At the ML-r2SCAN level, amorphous Co61B30W9 (remark: a learned potential made the glass; the modulus is about 15% above a fully relaxed glass's) shows an E of 217 GPa.